Estimates for ideal, clean interfaces

[estimated r2SCAN+rVV10] Imma Zn2SnO4(001) [spinel (100)] on Fdd2 Ba3P4(110): ideal work of separation (W_sep) = 1.41 J m⁻²
[estimated r2SCAN+rVV10] V₂B₃(010) with a Zr(101̄1) overlayer: ideal work of separation (W_sep) = 5.12 J m⁻²
[estimated r2SCAN+rVV10] ZnCr₂O₄(100) with a Ni₃Se₂(101̄1) overlayer (remark: this method failed a lab check: work of separation): ideal work of separation (W_sep) = 1.3 J m⁻²
[estimated r2SCAN+rVV10] P63/mmc Ti2AlN(0001) on Fm-3m ThN(111): ideal work of separation (W_sep) = 3.85 J m⁻²
[estimated r2SCAN+rVV10] ZrSi₂(010) with a Nb₂Se₃(101̄) overlayer: ideal work of separation (W_sep) = 1.78 J m⁻²
[estimated r2SCAN+rVV10] Ag₃AsS₃(112̄0) with a Be(101̄1) overlayer (remark: this method failed a lab check: work of separation): ideal work of separation (W_sep) = 1.38 J m⁻²
[estimated r2SCAN+rVV10] SrN₂O₆(100) with a PaAs₂(001) overlayer (remark: this method failed a lab check: work of separation): ideal work of separation (W_sep) = 0.6 J m⁻²
[estimated r2SCAN+rVV10] I41/amd SrCu2O2(100) on P63mc AlN(11-20): ideal work of separation (W_sep) = 2.61 J m⁻²
[estimated r2SCAN+rVV10] P63/mmc NiSb(0001) on R-3m LiPb(11-20): ideal work of separation (W_sep) = 1.93 J m⁻²
[estimated r2SCAN+rVV10] tetragonal ZrO₂(100) with a CuAl(112̄) overlayer (remark: this method failed a lab check: work of separation): ideal work of separation (W_sep) = 1.54 J m⁻²
[estimated r2SCAN+rVV10] Ti(0001) with a TaRu(101) overlayer: ideal work of separation (W_sep) = 4.68 J m⁻²
[estimated r2SCAN+rVV10] Ge₃N₄(101̄0) with a FeB(110) overlayer (remark: this method failed a lab check: work of separation): ideal work of separation (W_sep) = 2.64 J m⁻²
[estimated r2SCAN+rVV10] Pnma CuSbS2(001) on I4/mmm Ba2ZnN2(001): ideal work of separation (W_sep) = 0.9 J m⁻²
[estimated r2SCAN+rVV10] NiSi(001) with a hexagonal Co(101̄0) overlayer: ideal work of separation (W_sep) = 3.5 J m⁻²
[estimated r2SCAN+rVV10] I4/mmm Ca4As2O(001) on Fm-3m AgBr(100): ideal work of separation (W_sep) = 1.04 J m⁻²
[estimated r2SCAN+rVV10] Cu₃Au(111)/NbO(110) stack (remark: this method has passed no lab check, and failed one on pairs that react): separation work = 2.99 J m⁻²
[estimated r2SCAN+rVV10] Li(110)/YOF(0001) stack (remark: this method failed a lab check: a work of adhesion's change between two substrates): separation work = 0.69 J m⁻²
[estimated r2SCAN+rVV10] Fm-3m ScSe(100) on P21/m PbTi3O7(001) (remark: this method failed a lab check: work of separation): ideal work of separation (W_sep) = 1.38 J m⁻²
[estimated r2SCAN+rVV10] Cu₃Sn(021) with a ThIr₅(101̄0) overlayer: ideal work of separation (W_sep) = 3.59 J m⁻²
[estimated r2SCAN+rVV10] ScAuSn(110) with a TiO₂(110) (P4₂/mnm) overlayer: ideal work of separation (W_sep) = 1.73 J m⁻²
[estimated r2SCAN+rVV10] TaNi₃(001) with a NiSi(011) overlayer: ideal work of separation (W_sep) = 3.83 J m⁻²
[estimated r2SCAN+rVV10] TiAl(110) with a CuAl(101̄) overlayer: ideal work of separation (W_sep) = 3.13 J m⁻²
[estimated r2SCAN+rVV10] Tl(0001) with a DyH₂(111) overlayer: ideal work of separation (W_sep) = 1.13 J m⁻²
[estimated r2SCAN+rVV10] ε-GaSe(0001) with a CaZnF₄(112) overlayer: ideal work of separation (W_sep) = 0.34 J m⁻²